Surrogate-model predictions

The Na-on-Si substitution adjacent to the Sc-on-Si substitution in 4H-SiC (P63mc) was studied in ML-predicted HSE06 (remark: shallow levels aren't counted), where its location of ε(-3/-4) above the valence band edge equals 2.57 eV.